# Approximate values from a learned model (not first-principles results)

[ML-hybrid DFT (HSE06)] Zr2ScTlSe6 in No. 51: estimated energy band gap = 1.33 eV
[ML-hybrid DFT (HSE06)] InGaTe3 in No. 70: estimated energy band gap = 1.08 eV